Machine-learning estimates, not calculations

With ML-predicted r2SCAN+rVV10, we obtain for a Pcca BiGaO3(001)/P-31m SrSb2O6(10-11) stack a separation work of 1.09 J/m2.

Calculations on an I-42m NiSi3P4(102)/R-3 MgTiO3(10-14) stack with ML-predicted r2SCAN+rVV10 yield a separation work of 1.2 J/m2.